These calculated values have been blurred a little, so none is exact

approximate HSE06 run on C, +2 state of Be_int, diamond-cubic finished: diffusion barrier (in all three dimensions) = 1.18 eV
approximate r2SCAN run on BeO (space group P63mc), H migration by the interstitial mechanism, wurtzite, charge +1 finished: migration barrier (within the (0 0 1) plane) = 0.72 eV
approximate HSE06 run on monoclinic HfO2, mobile interstitial F, q = -1 finished: kinetic barrier to long-range diffusion (within the (1 0 0) plane) = 1.59 eV
approximate HSE06 run on bixbyite In2O3, one H atom in an interstitial position next to Al occupying one In site finished: binding energy (positive if they attract) (Al_In(0) + H_i(+1) → Al_In–H_i(+1)) = 0.33 eV
approximate r2SCAN run on 3C-SiC, 0 state of As_Si with a neighbouring V_Si, unpaired electrons: 1 finished: migration barrier (in all three dimensions) = 4.35 eV
approximate HSE06 run on monoclinic ZrO2, single Mg atom replacing Zr paired with the Al_Zr substitutional defect at nearest-neighbour distance (remark: the host may rearrange around Al_Zr–Mg_Zr(+2); the host may rearrange around Al_Zr(+1); the host may rearrange around Mg_Zr(+1)) finished: stabilization energy of the pair in Al_Zr(+1) + Mg_Zr(+1) → Al_Zr–Mg_Zr(+2) = 0.59 eV
approximate HSE06 run on BN (space group F-43m), Cl on interstitial sites in the +1 charge state, zinc-blende finished: long-range migration barrier (in all three dimensions) = 3.18 eV
approximate HSE06 run on CuAu-I ordered InGaAs2 (space group P-4m2), substitutional silicon on the gallium sublattice next to a missing gallium atom, an ordered alloy (remark: Si_Ga–v_Ga(-2) can rearrange into a lower defect; Si_Ga–v_Ga can rearrange into a lower defect; v_Ga can rearrange into a lower defect) finished: binding energy associated with Si_Ga(+1) + v_Ga(-3) → Si_Ga–v_Ga(-2) = 1.11 eV
approximate HSE06 run on beta-Si3N4 (space group P63/m), vacant nitrogen site beside magnesium replacing a silicon atom finished: binding energy (positive if they attract) (Mg_Si(-2) + v_N(+1) → Mg_Si–v_N(-1)) = 3.08 eV
approximate HSE06 run on wurtzite GaN, As on N's site next to Sc on Ga's site finished: binding energy (positive if they attract) (between neutral defects) = -0.46 eV
approximate HSE06 run on β-Ga2O3, nearest-neighbor pair of a missing O atom and N at an O site finished: +1/-1 thermodynamic level (from VBM) = 3.47 eV
approximate r2SCAN run on ZnTe (space group F-43m), migration of interstitial Ar, zinc-blende, charge 0 finished: energy barrier for diffusion (excluding formation) (in all three dimensions) = 0.84 eV
approximate HSE06 run on alpha-quartz SiO2 (space group P3221), B_Si substitutional defect as a nearest neighbour of Hf on the Si sublattice finished: 0/-1 level below the conduction band minimum = 5.92 eV
approximate r2SCAN run on SnO (space group P4/nmm), C(i) carrying total charge -2, tetragonal (remark: In r2SCAN a form with the displaced host atom further from the guest, or the host further rearranged, lies up to 0.8 eV below the lowest compact form) finished: diffusion barrier (within the (0 0 1) plane) = 1.2 eV
approximate HSE06 run on silicon, interstitial hydrogen beside aluminum on the silicon site finished: binding energy with pair and constituents neutral = 1.72 eV
approximate HSE06 run on wurtzite AlN (space group P63mc), O on the N sublattice next to a single Zr atom replacing Al finished: binding energy (positive if they attract) (O_N(+1) + Zr_Al(-1) → O_N–Zr_Al(0)) = 1.49 eV
approximate HSE06 run on theta-Al2O3, vacancy of Al next to a vacancy of O finished: 0/-1 level relative to the VBM = 1.7 eV
approximate HSE06 run on bixbyite Y2O3, V_O defect immediately neighbouring a single Al atom replacing Y finished: reaction energy gain for Al_Y(-1) + v_O(0) → Al_Y–v_O(-1) = 0.63 eV
approximate HSE06 run on cuprite Cu2O, complex of a single Cl atom replacing O and one Na atom in place of a host Cu atom at nearest-neighbour separation finished: energy lowering upon pairing, Cl_O(+1) + Na_Cu(0) → Cl_O–Na_Cu(+1) = 0.36 eV